Output of a DFT surrogate for possibly hypothetical materials.

ML-r2SCAN with HSE06 band edges gives Sr on Y's site in Y2O3 (C2/m) (remark: further charges may be stable) a (0/+1) CTL above the VBM of 0.5 eV.